Neural-network predictions (not first-principles results)

With ML-r²SCAN, we obtain for the (101̄) face of La₃HfNi₈B₈C₄ (Cm, #8) a surface energy γ of 1.67 J/m².